Estimates, from a fitted model

Columns: ML-estimated formation energy [eV/atom]; ML-estimated atomic volume [Å³]; ML-estimated total thermal conductivity [W/(m K)]
Ba5ErHf3Cl25 = -2.5 27.8 0.63
K2SnF6 = -3.0 15.23 2.62
FeSe₃ = -0.30 20.2 2.56
Mg3In2Mo3O15 = -2.3 14.24 2.37
Y₀.₁Zr₀.₉O₁.₉₇₁ = -3.8 11.63 2.87
K₄I₂O (#139) = -1.5 34.1 0.83
EuO2 = -2.9 13.14 5.4
Y₂TiN₃ = -1.9 12.57 19.1
LuGaO₃ = -3.1 11.96 9.9
Zn₂Cu₅Br₁₄ = -0.68 27.1 1.48
RbH₄In = -0.11 18.75 1.79
Cs₂Rb₆Pd₇Br₁₂Cl₁₀ = -1.3 31.0 0.59
ZrMoO4 = -2.9 11.24 5.2
LaAl0.4Ni4.6 = -0.31 14.57 20.4
MgF = -2.7 12.40 37.5
O2In = -1.5 11.99 13.0
CaNi₂Cd₃ = -0.21 19.41 44.3
Mg₄Bi₃ = -0.32 28.2 1.19
Se₁₇Si₄ (#216) = -0.30 28.1 1.68
K₃Hf₃O₁₁ (#14) = -2.5 14.70 2.80
CeAl₅.₆₅Cu₆.₃₅ = -0.32 14.85 27.6
Cu₂Pb = 0.09 16.64 36.3
Yb₂Mo₃S₁₂ = -0.9 22.9 2.25
Zn₂.₅₄Al₀.₄₆Hf = -0.35 16.31 27.9